Estimates for ideal, clean interfaces

ML-estimated r2SCAN+rVV10 predicts that cobalt(II,III) oxide (110) (Fd-3m)/lead titanate (110) (Pm-3m) has a separation work of 2.5 J/m². ML-estimated r2SCAN+rVV10 predicts that Fm-3m ScSb(100) on R-3m TlBiS2(0001) (remark: this method failed a lab check: work of separation) has a separation work of 0.37 J/m². ML-estimated r2SCAN+rVV10 predicts that C2/m NbAs2(001) on I4/mcm CuAl2(101) has a separation work of 2.6 J/m². ML-estimated r2SCAN+rVV10 predicts that nickel carbide (01-12) (R-3c)/calcium iodide (0001) (P-3m1) (remark: this method failed a lab check: work of separation) has a separation work of 0.54 J/m². ML-estimated r2SCAN+rVV10 gives copper(001)/germanium dioxide (100) (rutile structure) (remark: this method failed a lab check: a work of adhesion's change between two substrates) an ideal work of separation (W_sep) of 0.88 J/m². ML-estimated r2SCAN+rVV10 gives Cmcm CrB(010) on Cmcm YGe3(001) a separation work of 3.83 J/m². ML-estimated r2SCAN+rVV10 gives scandium(0001)/PtCoO2(01−12) (delafossite structure) (remark: this method has passed no lab check, and failed one on pairs that react) an ideal work of separation (W_sep) of 4.34 J/m². ML-estimated r2SCAN+rVV10 gives Ir3Si(110) (I4/mcm)/CoGa(110) (Pm-3m) a separation work of 4.44 J/m². ML-estimated r2SCAN+rVV10 predicts that AlTi4N3(0001) (P63/mmc)/RbPrSe2(10-11) (R-3m) (remark: this method failed a lab check: work of separation) has a separation work of 1.29 J/m². ML-estimated r2SCAN+rVV10 predicts that sodium nitrate (0001) (R-3c)/silver cobalt oxide (0001) (P63/mmc) has a separation work of 0.52 J/m². ML-estimated r2SCAN+rVV10 predicts that MgAg(110) (Pm-3m)/zirconium dichloride (0001) (R3m) (remark: this method failed a lab check: work of separation) has a separation work of 0.22 J/m². ML-estimated r2SCAN+rVV10 predicts that diniobium carbide (100) (Pnma)/TmIn3(100) (Pm-3m) has a separation work of 3.08 J/m². ML-estimated r2SCAN+rVV10 gives calcium fluoride (111) (Fm-3m)/gadolinium niobate (22-1) (C2/c) a separation work of 1.23 J/m². ML-estimated r2SCAN+rVV10 gives lead tetrafluoride (001) (I4/mmm)/Na3OCl(110) (Pm-3m) a separation work of 1.52 J/m². ML-estimated r2SCAN+rVV10 gives CoPt(100) (P4/mmm)/Pd3Te2(010) (Cmcm) a separation work of 3.19 J/m². ML-estimated r2SCAN+rVV10 predicts that P63/mmc Ti2AlC(0001) on Fm-3m NaCl(110) (remark: this method failed a lab check: work of separation) has a separation work of 0.9 J/m².